ML-r²SCAN+rVV10 predicts that a C2/m NbTe2(20-1)/Fm-3m PtIn2(111) junction (remark: this method failed a lab check) has a work of interfacial separation of 0.8 J m⁻². ML-r²SCAN+rVV10 predicts that amorphous Nb11Sb45Se44 (at.%) (remark: a learned potential made the glass) has a mass density ρm of 5.5 g/cm³. ML-r²SCAN+U+rVV10 predicts that Cs2CuBr2F2 (Cmce) has an estimated band gap of 1.8 eV. ML-r²SCAN+rVV10 with HSE06 band edges predicts that monolayer PtTe2 in contact with PtTe (remark: this method failed a lab check) has an n-type Schottky barrier of 0.8 eV. ML-r²SCAN+rVV10 with HSE06 band edges predicts that a CuZn(110) coating on olivine-structured Mg2SiO4(100) has an n-type Schottky barrier of 3.4 eV. ML-r²SCAN+rVV10 predicts that bilayer CdPSe3 (remark: this method failed a lab check) has an interlayer separation energy of 0.25 J m⁻². ML-r²SCAN with HSE06's shift gives amorphous Si67Y24Al9 oxynitride with 44% N (remark: a learned potential made the glass; this method failed a lab check) an estimated Tauc bandgap Eg of 4.8 eV. ML-r²SCAN+rVV10 with HSE06 band edges gives Fm-3m CrN(100) with a Fm-3m LaBi(100) overlayer (remark: this method failed a lab check) an n-type Schottky barrier of 0.6 eV.